# Properties predicted by machine learning for known or invented materials (not calculations)

Q: What does ML-r2SCAN give for BaPd2SbP [I4/mmm]?
A: The imaginary relative permittivity (2nk) at 633 nm is 10.

Q: What does ML-r2SCAN give for AgAu2Sn6 [C2/m]?
A: The imaginary relative permittivity (2nk) at 633 nm is 30.

Task: estimate the ML-r2SCAN result for Mo₃Au₂Si₄ [No. 139].
Answer: imaginary relative permittivity (2nk) at 633 nm 20

Q: What does ML-r2SCAN give for Ti₄Al₈GaGe₂ [No. 38]?
A: The imaginary relative permittivity (2nk) at 633 nm is 26.

Q: What does ML-r2SCAN give for La₂In₈Ga [No. 123]?
A: The imaginary relative permittivity (2nk) at 633 nm is 22.

Task: estimate the ML-r2SCAN result for Y₆Ge₉IrRu [No. 63].
Answer: imaginary relative permittivity (2nk) at 633 nm 16

Task: estimate the ML-r2SCAN result for TaNi₃Se₄ [No. 215].
Answer: imaginary relative permittivity (2nk) at 633 nm 4

Q: What does ML-r2SCAN give for Ti₂MnPd [No. 123]?
A: The imaginary relative permittivity (2nk) at 633 nm is 26.